Estimates from a network trained on simulations for real and hypothetical materials:

compound & symmetry & method & root-mean-square Fermi velocity [×10⁵ m/s] \\
\hline
Hf9Mn3As10 & Pm & ML-r2SCAN & 2.95 \\
Pt2 Si1 Ti1 & Pmma, No. 51 & ML-r2SCAN & 3.41 \\
Ca1 Co1 Ni1 Ti1 & F$\bar{4}$3m, No. 216 & ML-r2SCAN & 4.18 \\
Sb1 Ta2 Zr1 & Cmcm, No. 63 & ML-r2SCAN & 4.07 \\
CaRuC2 & Cc & ML-r2SCAN & 2.50 \\
As1 Sc1 Se1 & P4/nmm, No. 129 & ML-r2SCAN+rVV10 & 10.8 \\
Ag1 N3 Pt2 & P4/mmm, No. 123 & ML-r2SCAN & 5.06 \\
Ir1 Mn2 Y3 & Cmmm, No. 65 & ML-r2SCAN & 2.62 \\
Ag4RhBi & Immm & ML-r2SCAN & 6.63 \\
Ca3 Sb2 Y1 & Pmc2$_{1}$, No. 26 & ML-r2SCAN & 2.22 \\
In5 Ni1 Y1 & P4/mmm, No. 123 & ML-r2SCAN & 7.90 \\
LaZn2Sn2 & Pmmm & ML-r2SCAN & 7.76 \\
Ba3 O2 & Fdd2, No. 43 & ML-r2SCAN & 2.05 \\
N2 Pd7 Se3 & R$\bar{3}$m, No. 166 & ML-r2SCAN & 2.77 \\
As6 Co8 Ga3 In6 N4 & Pmmm, No. 47 & ML-r2SCAN+rVV10 & 2.88 \\
Al4 Ir1 La1 Pd2 & R$\bar{3}$m, No. 166 & ML-r2SCAN & 5.69 \\